Q: What does ML-r2SCAN+U give for Lu$_3$Ni$_5$O$_{12}$ in Ia$\bar{3}$d?
A: The hole density of states mass is 6.8 m_e.